Machine-learning estimates, not calculations

film of P6/mmm ThIr$_{5}$(10$\bar{1}$0) on P6$_{3}$/mmc LaSeF(10$\bar{1}$0) / ML-r²SCAN+rVV10 (remark: this method failed a lab check: work of separation) / work of separation W$_{sep}$ 0.93 J m⁻²
I41md NbAs(001) on F-43m SiC(110) / ML-r²SCAN+rVV10 (remark: this method failed a lab check: work of separation) / work of separation W$_{sep}$ 4.36 J m⁻²
film of Fm$\bar{3}$m NbN(100) on C2/m HgCdO$_{2}$(11$\bar{1}$) / ML-r²SCAN+rVV10 (remark: this method failed a lab check: work of separation) / work of separation W$_{sep}$ 2.47 J m⁻²
film of I4/mmm Pt$_{2}$Si(112) on P3$_{1}$21 GaPO$_{4}$(10$\bar{1}$2) / ML-r²SCAN+rVV10 (remark: this method failed a lab check: work of separation) / work of separation W$_{sep}$ 1.26 J m⁻²
film of P2$_{1}$/c Sr$_{2}$B$_{2}$O$_{5}$(001) on F$\bar{4}$3m ZnS(110) / ML-r²SCAN+rVV10 / work of separation W$_{sep}$ 1.1 J m⁻²
film of P6$_{3}$/mmc Co(0001) on I4/mmm In(001) / ML-r²SCAN+rVV10 / work of separation W$_{sep}$ 2.17 J m⁻²
film of R$\bar{3}$c LaCuO$_{3}$(10$\bar{1}$4) on Fd$\bar{3}$m LuRh$_{2}$(110) / ML-r²SCAN+rVV10 / work of separation W$_{sep}$ 4.81 J m⁻²
P42/nmc HfO2(100) on Fd-3m Ge(111) / ML-r²SCAN+rVV10 / work of separation W$_{sep}$ 1.16 J m⁻²
film of Pnma LaInO$_{3}$(001) on Im$\bar{3}$ IrP$_{3}$(110) / ML-r²SCAN+rVV10 / work of separation W$_{sep}$ 1.3 J m⁻²
film of Pmmn Ag$_{3}$Sn(100) on Pm$\bar{3}$m HfRu(100) / ML-r²SCAN+rVV10 / work of separation W$_{sep}$ 2.97 J m⁻²
P-6m2 InSe(0001) on P4/nmm SrHCl(001) / ML-r²SCAN+rVV10 / work of separation W$_{sep}$ 0.18 J m⁻²
film of Fm$\bar{3}$m YH$_{2}$(111) on Fd$\bar{3}$m YPt$_{2}$(100) / ML-r²SCAN+rVV10 / work of separation W$_{sep}$ 2.2 J m⁻²